# Machine-learning estimates for real and hypothetical materials (not simulated directly)

* K3Cr(O2)4 (I-42m): ML-r2SCAN electron effective mass m* 10.0 mₑ
* Zr$_{2}$Rh/InAlAs$_{2}$(001) stack: ML-r2SCAN interfacial energy per unit area (γ$_{int}$) -0.26 J/m2
* FeF$_{2}$(001)/SrHfO$_{3}$(001) heterostructure: ML-r2SCAN+rVV10 with HSE06 band edges hole barrier from the film into the substrate 1.88 eV
* monoclinic Be$_{15}$TiO$_{16}$ (C2): ML-HSE06 predicted energy band gap 2.39 eV
* Ag(001) on NbB(111) (CrB structure): ML-r2SCAN+rVV10 (remark: this method failed a lab check) ideal work of separation 2.50 J/m2
* nickel orthoborate kotoite: ML-r2SCAN+U (remark: without LO-TO splitting) ω$_{max}$(Γ) 1330 cm^-1
* P63/mmc MnTe(10-12) on P3121 GeO2(10-10): ML-r2SCAN+rVV10 (remark: this method failed a lab check) ideal work of separation 1.54 J/m2
* Li(110) on a Ti-terminated Ti$_{3}$AlC$_{2}$(0001) substrate: ML-r2SCAN+rVV10 (remark: this method failed a lab check) ideal work of separation 2.08 J/m2